{"formula": "Sr9Co3Bi6Ir", "sg": "P4/mbm, no. 127", "xc": "ML-DFT (r2SCAN)", "unscreened Drude plasma frequency ħω_p [eV]": 1.72}
{"formula": "Ca24Mg3Zn4In2", "sg": "P4/mmm, no. 123", "xc": "ML-DFT (r2SCAN)", "unscreened Drude plasma frequency ħω_p [eV]": 2.49}
{"formula": "BaSc13", "sg": "Fm-3c, no. 226", "xc": "ML-DFT (r2SCAN)", "unscreened Drude plasma frequency ħω_p [eV]": 1.71}
{"formula": "Y2Au4Mg5", "sg": "Fmmm, no. 69", "xc": "ML-DFT (r2SCAN)", "unscreened Drude plasma frequency ħω_p [eV]": 3.69}